Estimates for ideal, clean interfaces

ML-predicted r2SCAN+rVV10 gives cubic LaPt₂(100) covered by tetragonal PaAs₂(001) a work of separation W_sep of 2.2 J m⁻².
ML-predicted r2SCAN+rVV10 predicts that cubic AuZn(111) covered by fcc Cu(100) has a work of separation W_sep of 2.75 J m⁻².